1. Y8FeCoTe7 (No. 139): ML-r²SCAN shear modulus G 34.6 GPa